Properties predicted by machine learning for materials that may not exist (not calculations):

ML-r2SCAN+U and HSE06 gives SrBiCrO4 in Pm a refractive index of 2.2.